Crystal, Symmetry, Theory, Shear modulus G [GPa]
Au2Bi2Ni, I4/mmm, ML-r²SCAN+rVV10, 20
Co6Fe2NiSi5Ta12, R-3m, ML-r2SCAN, 113